Properties predicted by machine learning for possibly hypothetical materials.

Formula & Symmetry & Theory & VBM depth below vacuum [eV] \\
\hline
Au$_2$S$_3$ (001) surface & I4$_1$/amd & ML-DFT (r2SCAN) & 5.64 \\